{"compound": "cubic BaF₂(111) on a cubic ErNiSb(100) substrate", "method": "ML-r2SCAN+rVV10 with HSE06 band edges", "remark": "4f levels left out", "valence band lineup (film measured from the substrate) [eV]": -6.7}
{"compound": "tetragonal InGaAs₂(001) [zincblende (100)] on a triclinic HfZrO₄(001) [baddeleyite (001)] substrate", "method": "ML-r2SCAN+rVV10 with HSE06 band edges", "valence band lineup (film measured from the substrate) [eV]": 3.9}
{"compound": "cubic BP(110) on a tetragonal Ba₂CaWO₆(112) substrate", "method": "ML-r2SCAN+rVV10 with HSE06 band edges", "valence band lineup (film measured from the substrate) [eV]": 3.0}
{"compound": "rhombohedral BiI₃(0001) on a rhombohedral Al₂O₃(011̄2) substrate", "method": "ML-r2SCAN+rVV10 with HSE06 band edges", "valence band lineup (film measured from the substrate) [eV]": 1.3}
{"compound": "cubic CsF(100) on a cubic InAs(110) substrate", "method": "ML-r2SCAN+rVV10 with HSE06 band edges", "valence band lineup (film measured from the substrate) [eV]": -3.6}
{"compound": "cubic GeTe(110) on a rhombohedral CuAlO₂(011̄2) substrate, lattice match 2", "method": "ML-r2SCAN+rVV10 with HSE06 band edges", "valence band lineup (film measured from the substrate) [eV]": 1.4}
{"compound": "rhombohedral Ba₂BiSbO₆(101̄4) on a monoclinic BiSe₂(101̄) substrate", "method": "ML-r2SCAN+rVV10 with HSE06 band edges", "valence band lineup (film measured from the substrate) [eV]": -0.8}
{"compound": "cubic MgRh₂O₄(111) on a tetragonal BaCu₂O₂(001) substrate, lattice match 2", "method": "ML-r2SCAN+rVV10 with HSE06 band edges", "valence band lineup (film measured from the substrate) [eV]": -0.6}
{"compound": "Cmcm Al2TiO5(010) on Pnnm FeSe2(101)", "method": "ML-r2SCAN+rVV10 with HSE06 band edges", "valence band lineup (film measured from the substrate) [eV]": -3.1}
{"compound": "tetragonal LuPO₄(100) on a monoclinic HfZrO₄(001) [ferroelectric hafnia (100)] substrate", "method": "ML-r2SCAN+rVV10 with HSE06 band edges", "valence band lineup (film measured from the substrate) [eV]": -0.5}
{"compound": "cubic KZnF₃(100) on a rhombohedral RbLaSe₂(101̄1) substrate", "method": "ML-r2SCAN+rVV10 with HSE06 band edges", "valence band lineup (film measured from the substrate) [eV]": -3.2}
{"compound": "cubic Mg₂Sn(110) on a rhombohedral Al₂O₃(112̄3) substrate", "method": "ML-r2SCAN+rVV10 with HSE06 band edges", "valence band lineup (film measured from the substrate) [eV]": 5.1}
{"compound": "rhombohedral RbSmO₂(0001) on an orthorhombic BaSiO₃(001) substrate", "method": "ML-r2SCAN+rVV10 with HSE06 band edges", "remark": "4f levels left out", "valence band lineup (film measured from the substrate) [eV]": 3.8}
{"compound": "orthorhombic Sb₂Se₃(100) on a cubic PbTiO₃(110) substrate", "method": "ML-r2SCAN+rVV10 with HSE06 band edges", "valence band lineup (film measured from the substrate) [eV]": 0.8}
{"compound": "R-3m CaCN2(01-12) on P-4m2 AlInP2(100) [zincblende (110)]", "method": "ML-r2SCAN+rVV10 with HSE06 band edges", "valence band lineup (film measured from the substrate) [eV]": -1.7}
{"compound": "orthorhombic KO(010) on a cubic SrTe(100) substrate", "method": "ML-r2SCAN+rVV10 with HSE06 band edges", "valence band lineup (film measured from the substrate) [eV]": -1.0}
{"compound": "monoclinic As₂Te₃(201) on an orthorhombic BaPdS₂(010) substrate", "method": "ML-r2SCAN+rVV10 with HSE06 band edges", "valence band lineup (film measured from the substrate) [eV]": 0.1}
{"compound": "orthorhombic AlGaN₂(010) [wurtzite (10-10)] on a monoclinic TaON(100) substrate", "method": "ML-r2SCAN+rVV10 with HSE06 band edges", "valence band lineup (film measured from the substrate) [eV]": 0.2}
{"compound": "rhombohedral RbTbS₂(101̄4) on a cubic BAs(111)B substrate", "method": "ML-r2SCAN+rVV10 with HSE06 band edges", "remark": "4f levels left out", "valence band lineup (film measured from the substrate) [eV]": -2.0}
{"compound": "sulvanite-type Cu₃TaTe₄(100) on a tetragonal YPO₄(110) substrate", "method": "ML-r2SCAN+rVV10 with HSE06 band edges", "valence band lineup (film measured from the substrate) [eV]": 4.2}
{"compound": "I-42d CaGeN2(100) on P21/c TaON(100), fit 2", "method": "ML-r2SCAN+rVV10 with HSE06 band edges", "valence band lineup (film measured from the substrate) [eV]": 0.7}
{"compound": "tetragonal CdSnP₂(110) on a hexagonal BaAgP(101̄2) substrate", "method": "ML-r2SCAN+rVV10 with HSE06 band edges", "valence band lineup (film measured from the substrate) [eV]": -0.7}
{"compound": "orthorhombic Sb₂Se₃(100) on a hexagonal GaN(112̄0) substrate", "method": "ML-r2SCAN+rVV10 with HSE06 band edges", "valence band lineup (film measured from the substrate) [eV]": 0.8}
{"compound": "P63mc CdSe(10-10) on I-42d CuInTe2(103)", "method": "ML-r2SCAN+rVV10 with HSE06 band edges", "valence band lineup (film measured from the substrate) [eV]": -1.0}
{"compound": "tetragonal Ba₂ZrO₄(001) on a rhombohedral BiAlO₃(112̄0) substrate", "method": "ML-r2SCAN+rVV10 with HSE06 band edges", "valence band lineup (film measured from the substrate) [eV]": 0.5}
{"compound": "cubic Li₂S(110) on an orthorhombic SrH₂(100) substrate", "method": "ML-r2SCAN+rVV10 with HSE06 band edges", "valence band lineup (film measured from the substrate) [eV]": -0.2}
{"compound": "tetragonal MgF₂(110) on a rhombohedral RbPrSe₂(0001) substrate", "method": "ML-r2SCAN+rVV10 with HSE06 band edges", "remark": "4f levels left out", "valence band lineup (film measured from the substrate) [eV]": -7.2}
{"compound": "tetragonal PbClF(001) on a tetragonal HfO₂(001) substrate", "method": "ML-r2SCAN+rVV10 with HSE06 band edges", "valence band lineup (film measured from the substrate) [eV]": 0.8}
{"compound": "P4/nmm SnO(001) on P4mm BaTiO3(100)", "method": "ML-r2SCAN+rVV10 with HSE06 band edges", "valence band lineup (film measured from the substrate) [eV]": 2.4}
{"compound": "perovskite YScO₃(100) on a trigonal MgI₂(0001) substrate, lattice match 2", "method": "ML-r2SCAN+rVV10 with HSE06 band edges", "valence band lineup (film measured from the substrate) [eV]": 0.0}
{"compound": "P-43m Cu3NbSe4(100) on Fm-3m RbI(100)", "method": "ML-r2SCAN+rVV10 with HSE06 band edges", "valence band lineup (film measured from the substrate) [eV]": 1.0}
{"compound": "I41/amd ZrSiO4(100) on I4/mmm Bi2O2Te(101)", "method": "ML-r2SCAN+rVV10 with HSE06 band edges", "valence band lineup (film measured from the substrate) [eV]": -3.8}